crystal	symmetry	system	functional	remark	result
Cs2HfBr6	Fm-3m	-	ML-r2SCAN+rVV10	-	mh* 1.67 m₀
BAsO4	No. 152	substitutional nitrogen impurity at the oxygen site (N_O)	ML-hybrid DFT (HSE06)	further charges may be stable	charge-state transition level (0/-) referenced to the VBM 3.28 eV
crystalline Ir3Os/amorphous HfSiO4	-	-	ML-DFT (r2SCAN)	a learned potential made the glass; this method failed a lab check	effective workfunction Φ_eff 5.35 eV
Pt(001)/WO3(−101) (monoclinic tungsten trioxide type) interface	-	-	ML-r2SCAN+rVV10 with HSE06 band edges	-	φBn 0.11 eV
TiNb3C4	Pm-3m	(110) surface	ML-DFT (r2SCAN)	-	ΔE_H* (r2SCAN) -0.27 eV
monolayer MoSi2N4 on Ti3C2Cl2	-	-	ML-r2SCAN+rVV10	-	unrelaxed work of adhesion 0.29 J/m²
chromium vanadium oxide (CrVO4)	No. 65	(021) surface	ML-DFT (r2SCAN)	-	workfunction 6.13 eV
calcium gallium rhodium oxide (Ca3GaRhO6)	No. 167	-	ML-hybrid DFT (HSE06)	-	optical permittivity ε_opt 4.11
Hf3O5(O2)	Immm	(010) surface	ML-DFT (r2SCAN)	-	surface energy σ 0.88 J/m²
amorphous Ga20Sb20Si12Te40Se8	-	-	ML-r2SCAN+D3	a learned potential made the glass	energy of formation per atom -0.13 eV per atom
amorphous Mo84In6Co10	-	-	ML-DFT (r2SCAN)	a learned potential made the glass; the modulus is about 15% above a fully relaxed glass's	tensile modulus 154 GPa
Cd0.1875Zn0.8125O/In0.125Al0.875N heterojunction (substrate: Cd0.1875Zn0.8125O(0001))	-	-	ML-HSE06+SOC	this method failed a lab check	conduction-band offset (In0.125Al0.875N minus Cd0.1875Zn0.8125O) 1.38 eV
amorphous SiO2/HfO2 with an oxide layer of 50% V and 50% Ce	-	-	ML-DFT (r2SCAN)	a learned potential made the glass; this method failed a lab check; the HfO2 is largely crystalline	Vth change -0.427 V
Rh(111) on top of WSe2(0001)	-	-	ML-r2SCAN+rVV10	this method failed a lab check	interface separation energy 1.28 J/m²
Fe3Co3Li4Sb2O16	No. 1	-	ML-r2SCAN+U	without LO-TO splitting	maximum zone-center phonon frequency (no LO-TO splitting) 715 cm-1
SrZr0.25Ti0.75O3/SrGeO3 heterojunction (substrate: NaTa0.75Sb0.25O3(001))	-	-	an ML model of a dielectric-dependent hybrid+SOC	this method failed a lab check	valence-band offset (SrZr0.25Ti0.75O3 minus SrGeO3) -0.09 eV